Q: What does ML-HSE give for the (31-42) face of Sr6YFe(BO3)6 [R-3] (from the bulk band edges)?
A: The IP is 6.65 eV.

Q: What does ML-r²SCAN give for the (0001) surface of Tl2U3HfO12 [R-3m] (from the bulk band edges)?
A: The IP is 6.15 eV.

Q: What does ML-HSE give for the (10-10) face of magnesium technetium hydride Mg3TcH7 [P6_3/mmc] (from the bulk band edges)?
A: The IP is 4.91 eV.

Q: What does ML-HSE give for the (110) face of Ag2CdGeO4 [I-4] (from the bulk band edges)?
A: The IP is 6.82 eV.

Q: What does ML-r2SCAN+rVV10 give for the (01-12) face of rubidium thallium chloride Rb3Tl2Cl9 [R-3c] (from the bulk band edges)?
A: The IP is 7.70 eV.

Q: What does ML-HSE give for the (310) face of Bi2GeO5 [Cmc2_1] (from the bulk band edges)?
A: The IP is 7.36 eV.

Q: What does ML-HSE give for the (101) face of lanthanum bismuth telluride LaBi3Te6 [P2_1/m] (from the bulk band edges)?
A: The IP is 5.30 eV.

Task: estimate the ML-r2SCAN+U result for the (111) surface of Bi2CoMnO6 [C2/c] (from the bulk band edges).
Answer: IP 5.18 eV

Task: estimate the ML-r²SCAN result for the (10-1) surface of Ag3NO4 [C2/c] (from the bulk band edges).
Answer: IP 5.50 eV

Q: What does ML-HSE give for the (015) face of thallium platinum sulfide Tl2PtS2 [Immm] (from the bulk band edges)?
A: The IP is 4.69 eV.

Q: What does ML-r²SCAN give for the (11-1) face of Cd2(AsO4)F [C2/c] (from the bulk band edges)?
A: The IP is 7.38 eV.

Task: estimate the ML-r²SCAN result for the (001) face of rubidium zinc oxide Rb2Zn2O3 [P2_1/c] (from the bulk band edges).
Answer: IP 2.87 eV

Q: What does ML-r²SCAN give for the (1-11) face of Li2C2O2N8·4H2O [P-1] (from the bulk band edges)?
A: The IP is 6.74 eV.

Q: What does ML-HSE give for the (11-1) face of KCaMoReO8 [P2/c] (from the bulk band edges)?
A: The IP is 8.36 eV.

Task: estimate the ML-HSE result for the (110) face of lithium silver titanium sulfide Li2Ag2TiS4 [I-42m] (from the bulk band edges).
Answer: IP 6.15 eV

Q: What does ML-r2SCAN+U give for the (010) face of cadmium molybdenum fluoride CdMoF6 [P-1] (from the bulk band edges)?
A: The IP is 7.33 eV.

Task: estimate the ML-r²SCAN result for the (110) face of lanthanum tantalum oxide LaTaO4 [C2/c] (from the bulk band edges).
Answer: IP 5.19 eV

Task: estimate the ML-r²SCAN result for the (111) face of Al3GaSb3N7 [Pmmm] (from the bulk band edges).
Answer: IP 4.53 eV

Q: What does ML-HSE give for the (110) face of CsTe2S4 [P1] (from the bulk band edges)?
A: The IP is 5.06 eV.

Q: What does ML-r²SCAN give for the (110) face of cadmium osmium oxide Cd2OsO6 [P4_2/mnm] (from the bulk band edges)?
A: The IP is 6.83 eV.

Task: estimate the ML-HSE result for the (001) face of molybdenum sulfide MoS3 [P2_1/m] (from the bulk band edges).
Answer: IP 5.43 eV

Task: estimate the ML-r²SCAN result for the (001) face of Hf2I2O7 [C2/m] (from the bulk band edges).
Answer: IP 5.60 eV

Q: What does ML-r2SCAN+U give for the (10-2) face of KCrSi2O6 [P2_1/c] (from the bulk band edges)?
A: The IP is 5.75 eV.

Q: What does ML-HSE give for the (101) face of ZnAl2GeN4 [I-42m] (from the bulk band edges)?
A: The IP is 6.70 eV.

Q: What does ML-r2SCAN+rVV10 give for the (20-1) face of Ge2TeSe6 [C2/m] (from the bulk band edges)?
A: The IP is 5.47 eV.

Task: estimate the ML-HSE result for the (01-12) face of strontium platinum oxide Sr4PtO6 [R-3c] (from the bulk band edges).
Answer: IP 2.74 eV

Q: What does ML-r²SCAN give for the (001) face of titanium nickel gallium arsenide Ti2Ni2GaAs [I-42d] (from the bulk band edges)?
A: The IP is 4.56 eV.

Task: estimate the ML-r²SCAN result for the (13-1) surface of Cu2CdCO4 [Cm] (from the bulk band edges).
Answer: IP 4.82 eV

Task: estimate the ML-r2SCAN+U result for the (100) face of lithium manganese vanadium oxide Li2MnV2O7 [P-1] (from the bulk band edges).
Answer: IP 5.28 eV

Task: estimate the ML-r²SCAN result for the (10-14) face of Cr2(WO4)3 [R-3] (from the bulk band edges).
Answer: IP 7.50 eV

Task: estimate the ML-r²SCAN result for the (02-21) surface of LaCeAl2O6 [R32] (from the bulk band edges).
Answer: IP 4.10 eV

Q: What does ML-r²SCAN give for the (112) face of cotunnite SrF2 (from the bulk band edges)?
A: The IP is 8.63 eV.